Estimated by a model fitted to DFT

Formula; Functional; Remark; W_sep [J/m^2]
cubic LaSe(100)/orthorhombic Sr2Sn(001) stack; ML-r²SCAN+rVV10; this method failed a lab check: work of separation; 0.84
C2/m Nb6C5(11-1) on Fm-3m Rh(100); ML-r²SCAN+rVV10; -; 4.6
P-421m BaS3(001) on Pca21 HfO2(100); ML-r²SCAN+rVV10; -; 0.72
η′-Cu6Sn5(001)/cubic Ir(100) stack; ML-r²SCAN+rVV10; -; 4.02
hexagonal La10Si8O3(10-10)/orthorhombic NbB(001) stack; ML-r²SCAN+rVV10; -; 2.97
tetragonal Pt3Ge(211)/hexagonal Nb2GaC(0001) stack; ML-r²SCAN+rVV10; -; 5.11
bcc Ra(100)/L12 VIr3(110) stack; ML-r²SCAN+rVV10; -; 2.11
cubic LiZn(100)/hexagonal Be(0001) stack; ML-r²SCAN+rVV10; -; 2.01
Pbcn W2C(101) on Im-3m Fe(110); ML-r²SCAN+rVV10; -; 4.42
orthorhombic PtGe2(110)/rhombohedral TlBiTe2(01-12) stack; ML-r²SCAN+rVV10; this method failed a lab check: work of separation; 0.73
monoclinic Cu2GeSe3(010)/antifluorite Mg2Si(110) stack; ML-r²SCAN+rVV10; -; 1.29
α-MoB(001)/cubic ScPdSb(100) stack; ML-r²SCAN+rVV10; this method failed a lab check: work of separation; 2.18